Estimates for ideal, clean interfaces

estimated r2SCAN+rVV10 predicts that AgYTe2 (100) (P-42_1m) on K2PtCl4 (001) (P4/mmm) has a work of separation of 0.2 J/m².
estimated r2SCAN+rVV10 predicts that P4/mmm MnPt(001) on R-3m CaCN2(01-12) (remark: this method failed a lab check: work of separation) has a work of separation of 0.7 J/m².
estimated r2SCAN+rVV10 predicts that ScAl3 (100) (Pm-3m) on NbIr3 (100) (Pm-3m) has a work of separation of 6.6 J/m².
estimated r2SCAN+rVV10 gives Cu (110) (Fm-3m) on FeRh (110) (Pm-3m) a work of separation of 3.5 J/m².
estimated r2SCAN+rVV10 predicts that Pnma Ni2Si(001) on Fm-3m Rb2TeCl6(110) (remark: this method failed a lab check: work of separation) has a work of separation of 0.6 J/m².
estimated r2SCAN+rVV10 predicts that NbAu2 (11-20) (P6/mmm) on MoSe2 (0001) (P6_3/mmc) (remark: this method failed a lab check: work of separation) has a work of separation of 1.2 J/m².
estimated r2SCAN+rVV10 gives NiAl (110) bonded to FeB-structured TiSi (110) (remark: this method has passed no lab check, and failed one on pairs that react) a work of separation of 2.7 J/m².
estimated r2SCAN+rVV10 gives NbB (001) (Cmcm) on Na (100) (Im-3m) a work of separation of 1.2 J/m².
estimated r2SCAN+rVV10 predicts that YPt2 (100) (Fd-3m) on Cu2ZnSnS4 (100) (I-4) (remark: this method failed a lab check: work of separation) has a work of separation of 3 J/m².
estimated r2SCAN+rVV10 predicts that Ti3O (10-10) (P-31c) on Ti3SiC2 (0001) (P6_3/mmc) has a work of separation of 3.9 J/m².
estimated r2SCAN+rVV10 gives Ti3AlC (110) (Pm-3m) on IrF3 (10-14) (R-3c) (remark: this method failed a lab check: work of separation) a work of separation of 5.9 J/m².
estimated r2SCAN+rVV10 gives HfO2 (111) (Fm-3m) on Na2PtO2 (011) (Immm) a work of separation of 0.7 J/m².
estimated r2SCAN+rVV10 gives TlBr (110) (Pm-3m) on MgTe2 (110) (Pa-3) a work of separation of 0.6 J/m².
estimated r2SCAN+rVV10 gives NiTiO3 (0001) (R-3) on Na3As (0001) (P6_3/mmc) a work of separation of 2 J/m².
estimated r2SCAN+rVV10 gives HfH2 (112) (I4/mmm) on PdGa (100) (P2_13) a work of separation of 2.7 J/m².
estimated r2SCAN+rVV10 gives P21/m ZrTe3(001) on Pm-3m KZnF3(110) (remark: this method failed a lab check: work of separation) a work of separation of 0.3 J/m².